zirconium dihydride (ZrH2) [I4/mmm] by ML-PBEsol + spin-orbit coupling => phonon-limited resistivity at 300 K 16.6 μΩ cm